Output of a DFT surrogate

Crystal  Symmetry  System  Theory  Remark  Result
AlCd$_2$InTe$_4$  I$\bar{4}$2m  (001) slab  ML-r2SCAN+rVV10  -  surface energy per unit area 0.35 J/m^2
a-Se$_{0.48}$S$_{0.38}$Bi$_{0.14}$  -  -  ML-r2SCAN  a learned potential made the glass  ε(0) 11.5